Estimates, from a fitted model

# ML-estimated volume per atom V₀ [Å³]; ML-estimated total thermal conductivity [W m⁻¹ K⁻¹]; ML-estimated highest optical phonon frequency [cm⁻¹]; ML-estimated bulk modulus K [GPa]; ML-estimated Debye temperature [K]
Ca3B2H12O12: 8.60 1.7 3900 52 493
AlRbHP3O10: 12.91 1.6 1800 44.4 465
Tm4Ge2S3O7: 14.56 2.3 720 121 377
Rb4Rh3S14: 25.0 2.1 490 22.6 210
La3Ni3Ge2SbO14: 12.79 1.9 820 132 426
Rb5K2GeSb3Se10: 33.6 0.43 280 15.4 146
HoMgSi6N6O4 (Cmcm): 12.17 6.9 1100 153 682
Ir2Tm5: 24.2 3.6 170 83 179